According to ML-DFT (r2SCAN), monoclinic La₂PdNi (P2₁/m) has an elastic constant C11 of 80 GPa. At the ML-DFT (r2SCAN) level, tetragonal Ca₅B₄TeO₁₄ (P4/mnc) (at a temperature of 300 K) shows a lattice thermal conductivity κL for 100 nm grains of 1.31 W/mK. At the ML-r²SCAN+rVV10 shifted to the HSE06 gap level, orthorhombic Sr₂MgTe₃ (Pnma) shows a direct optical absorption onset E_onset at 1 μm⁻¹ of 2.87 eV. According to ML-hybrid DFT (HSE06), C16H9TiO6 (P-1) has a predicted energy gap including spin-orbit interaction of 2.53 eV.